Estimated by a model fitted to DFT

estimated r2SCAN+rVV10 run on SiC2N4 (110) (Pn-3m) deposited on MgF2 (110) (P42/mnm) finished: work of separation = 0.6 J/m²